Estimates for ideal, clean interfaces

Within ML-r2SCAN+rVV10, BaSe(100) deposited on Rb2HgO2(001) is found to have a work of separation W_sep of 0.2 J m⁻².

Fm-3m TaC(100) on Im-3m Cs(100) was studied in ML-r2SCAN+rVV10, where its work of separation W_sep equals 0.6 J m⁻².

Within ML-r2SCAN+rVV10, Yb(100) deposited on RuP2(101) (remark: this method failed a lab check: work of separation) is found to have a work of separation W_sep of 2.8 J m⁻².

HfGe2(010) deposited on CdF2(110) was studied in ML-r2SCAN+rVV10 (remark: this method failed a lab check: work of separation), where its work of separation W_sep equals 1.7 J m⁻².

Within ML-r2SCAN+rVV10, P63/mmc Ta2GaC(0001) on P4/nmm SmSF(001) (remark: this method failed a lab check: work of separation) is found to have a work of separation W_sep of 2.6 J m⁻².

NdMg2(111) deposited on Fe3O4(111) was studied in ML-r2SCAN+rVV10, where its work of separation W_sep equals 3.4 J m⁻².

Within ML-r2SCAN+rVV10, Ti2GaN(0001) deposited on Ni3P(110) is found to have a work of separation W_sep of 4.7 J m⁻².

Within ML-r2SCAN+rVV10, Cd(10-10) deposited on Hf2Si(101) is found to have a work of separation W_sep of 2.3 J m⁻².

Within ML-r2SCAN+rVV10, P6/mmm YCo5(0001) on P-3m1 TiSe2(0001) is found to have a work of separation W_sep of 1.7 J m⁻².

Within ML-r2SCAN+rVV10, PbS(100) deposited on RuAs2(010) is found to have a work of separation W_sep of 0.8 J m⁻².

Within ML-r2SCAN+rVV10, YH2(110) deposited on Ni3Sn4(001) is found to have a work of separation W_sep of 1.8 J m⁻².

Ba(110) on top of Nb-terminated NbB2(0001) was studied in ML-r2SCAN+rVV10 (remark: this method has passed no lab check, and failed one on pairs that react), where its work of separation W_sep equals 1.8 J m⁻².

MgTa2O6(100) deposited on AgInO2(01-12) was studied in ML-r2SCAN+rVV10, where its work of separation W_sep equals 0.8 J m⁻².

Cr(110) on top of Zr-terminated CaZrO3(010) was studied in ML-r2SCAN+rVV10 (remark: this method failed a lab check: a work of adhesion's change between two substrates), where its work of separation W_sep equals 1.9 J m⁻².

Si(110) deposited on CaCN2(11-20) was studied in ML-r2SCAN+rVV10, where its work of separation W_sep equals 1.1 J m⁻².

Within ML-r2SCAN+rVV10, HfSiS(001) deposited on Sc4C3(100) (remark: this method failed a lab check: work of separation) is found to have a work of separation W_sep of 1.4 J m⁻².

Within ML-r2SCAN+rVV10, Ta2Ni(110) deposited on BaCu2Se2(001) (remark: this method failed a lab check: work of separation) is found to have a work of separation W_sep of 3.7 J m⁻².

P-6m2 LiPd(10-10) on Fd-3m Si(100) was studied in ML-r2SCAN+rVV10 (remark: this method failed a lab check: work of separation), where its work of separation W_sep equals 3.1 J m⁻².

Within ML-r2SCAN+rVV10, TiAl3(001) deposited on ZnAl2Se4(001) (remark: this method failed a lab check: work of separation) is found to have a work of separation W_sep of 1.8 J m⁻².

Within ML-r2SCAN+rVV10, Pm-3m TmIn3(110) on Cmcm TiSi2(001) is found to have a work of separation W_sep of 1.9 J m⁻².

Within ML-r2SCAN+rVV10, SmRh(111) deposited on NaMgAs(101) (remark: this method failed a lab check: work of separation) is found to have a work of separation W_sep of 1.5 J m⁻².

HgPo(100) deposited on hexagonal Co(10-10) was studied in ML-r2SCAN+rVV10, where its work of separation W_sep equals 2 J m⁻².

Within ML-r2SCAN+rVV10, Ca2SnO4(010) deposited on AuI(001) is found to have a work of separation W_sep of 0.4 J m⁻².

SbI3(0001) deposited on PbF2(111) was studied in ML-r2SCAN+rVV10, where its work of separation W_sep equals 0.3 J m⁻².